Surrogate-model predictions for known or invented materials.

H12C12NO7 (P3) by ML-r2SCAN → density-of-states mass of conduction electrons 10.8 m₀